Estimated by a model fitted to DFT

## cubic ZnSe, Sn_Zn–Mn_i complex
surrogate DFT-HSE06 results
binding energy (positive if they attract) (Sn_Zn(0) + Mn_i(+1) → Sn_Zn–Mn_i(+1)): 0.68 eV

## indium gallium zinc oxide (InGaZnO4) in P2/m, Mn_Zn–N_O complex, ordered arrangement of the alloy atoms
ML-estimated DFT-HSE06 results
binding energy (positive if they attract) (Fermi level at the valence band's top): -1.51 eV

## monoclinic HfO2 in P21/c, Si on O's site next to interstitial N
ML-DFT-HSE06 results
binding energy (positive if they attract) (Fermi level at mid-gap): 3.79 eV

## zinc-blende ZnS in F-43m, Se on S's site next to a vacancy of S
estimated DFT-HSE06 results
binding energy (positive if they attract) (Fermi level at the conduction band's bottom): 0.3 eV

## ordered Hf0.5Zr0.5O2 in Pc, F_O–Si_Hf complex, ordered arrangement of the alloy atoms
ML-estimated DFT-HSE06 results
remark: shallow levels aren't counted
transition level above valence band (+1/-1): 4.86 eV

## BAs in F-43m, migration of the Sr interstitial, zinc-blende, charge state +2
estimated DFT-r2SCAN results
migration barrier: 1.83 eV

## ZrSiO4 in I41/amd, Ga on Zr's site next to interstitial Cu
ML-estimated DFT-HSE06 results
binding energy (positive if they attract) (Ga_Zr(-1) + Cu_i(+1) → Ga_Zr–Cu_i(0)): 0.97 eV

## ceria (CeO2) in Fm-3m, Mg_Ce–Sb_Ce complex
ML-estimated DFT-HSE06 results
binding energy (positive if they attract) (Mg_Ce(0) + Sb_Ce(+1) → Mg_Ce–Sb_Ce(+1)): 0.54 eV

## zinc-blende AlAs in F-43m, Mn on Al's site next to Zn on Al's site
ML-DFT-HSE06 results
binding energy (positive if they attract) (Mn_Al(-1) + Zn_Al(-1) → Mn_Al–Zn_Al(-2)): -0.32 eV

## monoclinic Ga2O3, B_Ga–Mn_Ga complex
ML-estimated DFT-HSE06 results
remark: shallow levels aren't counted
transition level above valence band (+1/0): 1.74 eV

## cubic Y2O3 in Ia-3, As on Y's site next to Ta on Y's site
estimated DFT-HSE06 results
binding energy (positive if they attract) (Fermi level at mid-gap): 0.59 eV

## rutile TiO2 in P42/mnm, As_O–Mg_Ti complex
ML-predicted DFT-HSE06 results
binding energy (positive if they attract) (between neutral defects): 3.42 eV